Neural-network predictions for materials that may not exist (not calculations)

At the ML-r2SCAN level, a crystalline W₃Ag gate electrode on a-HfO₂, with 2 interfacial O atoms per nm² (remark: a learned potential made the glass; this method failed a lab check) shows an effective work function of 4.17 eV.
According to ML-r2SCAN with hybrid band edges, a-Ca₀.₇Ga₀.₃O₁.₁₅ on 4H-SiC (remark: a learned potential made the glass; this method failed a lab check) has an electron tunneling barrier of -0.55 eV.
According to ML-r2SCAN, In4SnO7 in Pmn21 has a ΔE_f of -1.63 eV atom⁻¹.
According to ML-r2SCAN, the (001) surface of Ba₄PbBi₅ in Pmmm has a surface formation energy of 0.36 J m⁻².
At the ML-r2SCAN level, La₃GaPt in P2₁/c shows a plasma frequency ω_p of 1.74 eV.
According to ML-r2SCAN+rVV10, Sb₈Sc₉ in R-3m has a bulk elastic modulus of 73 GPa.
At the ML-r2SCAN level, a neutral vacancy on the Gd sublattice in gadolinium indate in Pnma (gadolinium-rich environment) shows a formation enthalpy of 13.03 eV.
According to ML-r2SCAN, TbSc₃C₃ in Pbca has a bulk elastic modulus of 111 GPa.
At the ML-r2SCAN level, Sr₂PdSn₂O₈ in C2/m shows an ε(0) of 9.7.
At the ML-r2SCAN level, the (11-20) surface of Hf₃MoFe₈ in R3m shows a workfunction of 4.06 eV.
According to ML-r2SCAN, H and N on each other's sites in C₂₀H₂₃N₃O₇ in P1 (charge: 0) has an energy required to interchange two atoms on nearby lattice sites of 0.86 eV.
At the ML-r2SCAN level, TlMgIn2Ga in I-4m2 shows a ΔE_f of 0.00 eV atom⁻¹.
At the ML-r2SCAN level, Hf₃GeO₈ in I-42m shows an ε(0) of 23.8.
According to ML-r2SCAN, the Ta₂C/BeTe (001) interface has an interfacial energy per unit area (γ_int) of 1.59 J m⁻².
According to ML-r2SCAN, the (111) surface of MnRu₃C in Pm-3m has a workfunction of 5.06 eV.
At the ML-r2SCAN+rVV10 level, arsenic trisulfide in R-3m shows a ΔE_f of -0.07 eV atom⁻¹.